Machine-learning estimates, not calculations

Formula & Symmetry & Case & Theory & Remark & Result \\
\hline
Si & - & phosphorus on a lattice site paired with the copper interstitial & surrogate HSE & shallow levels aren't counted & transition level ε(+/0) measured from the VBM 0.74 eV \\
monoclinic ZrO$_2$ & - & arsenic on the zirconium site paired with calcium on the zirconium site & estimated HSE & shallow levels aren't counted & transition level ε(+/−) measured from the VBM 1.24 eV \\
rutile TiO$_2$ & P4$_2$/mnm & carbon on the titanium site paired with a vacancy on the oxygen sublattice & surrogate HSE & shallow levels aren't counted & transition level ε(2+/0) measured from the VBM 3.07 eV \\
HfO$_2$ & Pca2$_1$ & aluminum on the hafnium site paired with a vacancy on the hafnium sublattice & surrogate HSE & shallow levels aren't counted & transition level ε(2−/3−) measured from the VBM 1.96 eV \\
beta-Ga$_2$O$_3$ & - & lanthanum on the gallium site paired with the lithium interstitial & estimated HSE & shallow levels aren't counted & transition level ε(2+/+) measured from the VBM 0.34 eV \\
GaN & - & tungsten on the gallium site paired with the beryllium interstitial & surrogate HSE & shallow levels aren't counted & transition level ε(5+/4+) measured from the VBM 0.47 eV \\
ceria (CeO$_2$) & Fm-3m & strontium on the cerium site paired with tungsten on the cerium site & ML-predicted HSE & shallow levels aren't counted & transition level ε(−/2−) measured from the VBM 3.32 eV \\
ZnO & - & copper on the zinc site paired with the copper interstitial & estimated HSE & shallow levels aren't counted & transition level ε(+/0) measured from the VBM 1.82 eV \\
4H-SiC & - & oxygen on the carbon site paired with platinum on the silicon site & ML-HSE & shallow levels aren't counted & transition level ε(+/0) measured from the VBM 1.24 eV \\
BN & F-43m & hydrogen interstitial paired with the nickel interstitial & surrogate HSE & shallow levels aren't counted & transition level ε(2+/+) measured from the VBM 1.42 eV \\
hafnon (HfSiO$_4$) & - & magnesium on the silicon site paired with tin on the hafnium site & surrogate HSE & shallow levels aren't counted & transition level ε(+/0) measured from the VBM 0.7 eV \\
CaF2 & Fm-3m & Cl on F's site next to Zr on Ca's site & ML-estimated HSE & shallow levels aren't counted & transition level ε(3+/2+) measured from the VBM 0.71 eV \\